Estimated by a model fitted to DFT

orthorhombic CsPbBr₃ (010) on top of Ba₂SnO₄ (001) by estimated r2SCAN+rVV10 => ideal work of separation 0.67 J/m^2